PdPtBi<sub>6</sub> (R-3, #148) by ML-DFT-r2SCAN => mean linear thermal expansion at 300 K 13.7 ppm/K
Y<sub>4</sub>Ti<sub>3</sub>O<sub>12</sub> (P4/ncc, #130) by ML-r2SCAN, quasi-harmonic to first order => mean linear thermal expansion at 300 K by r2SCAN 8.0 10⁻⁶/K
Sb<sub>3</sub>Te<sub>4</sub>Mo<sub>4</sub>W<sub>3</sub>O<sub>4</sub> (Pm, #6) by ML-r2SCAN+rVV10, quasi-harmonic to first order => mean linear thermal expansion at 300 K by r2SCAN 7.8 10⁻⁶/K
CaHfSn<sub>3</sub>Ge<sub>4</sub> (P1, #1) by ML-r2SCAN, quasi-harmonic to first order => mean linear thermal expansion at 300 K by r2SCAN 11.8 10⁻⁶/K
TaFeMn4 (P3m1) by ML-r2SCAN, quasi-harmonic to first order => mean linear thermal expansion at 300 K by r2SCAN 11.0 10⁻⁶/K
Pt<sub>3</sub>Si (P-4m2, #115) by ML-DFT-r2SCAN => mean linear thermal expansion at 300 K 9.1 ppm/K
CoC<sub>4</sub> (Pmmm, #47) by ML-r2SCAN, quasi-harmonic to first order => mean linear thermal expansion at 300 K by r2SCAN 7.3 10⁻⁶/K
Ta<sub>9</sub>Nb<sub>6</sub>Zn<sub>2</sub>Sn<sub>3</sub> (Pm-3n, #223) by ML-DFT-r2SCAN => mean linear thermal expansion at 300 K 7.3 ppm/K
Hf<sub>6</sub>NiSb<sub>12</sub>Pt (C2, #5) by ML-DFT-r2SCAN => mean linear thermal expansion at 300 K 11.0 ppm/K
ordered Cd<sub>0.5</sub>Zn<sub>0.5</sub>Se (P-4m2, #115) by ML-r2SCAN+rVV10 => mean linear thermal expansion at 300 K 5.6 ppm/K
Al2WO6 (P2/c) by ML-r2SCAN, quasi-harmonic to first order => mean linear thermal expansion at 300 K by r2SCAN 5.3 10⁻⁶/K
N<sub>2</sub>Cd<sub>2</sub>B<sub>3</sub> (P-3m1, #164) by ML-r2SCAN+rVV10, quasi-harmonic to first order => mean linear thermal expansion at 300 K by r2SCAN 11.6 10⁻⁶/K
SrLu<sub>2</sub>O<sub>4</sub> (Cmcm, #63) by ML-DFT-r2SCAN => mean linear thermal expansion at 300 K 9.0 ppm/K
SrC<sub>3</sub> (P2<sub>1</sub>/c, #14) by ML-DFT-r2SCAN => mean linear thermal expansion at 300 K 11.6 ppm/K
ZnAl2SeS3 (P1) by ML-r2SCAN, quasi-harmonic to first order => mean linear thermal expansion at 300 K by r2SCAN 7.4 10⁻⁶/K
FeN (C2/c) by ML-r2SCAN+U => mean linear thermal expansion at 300 K 3.9 ppm/K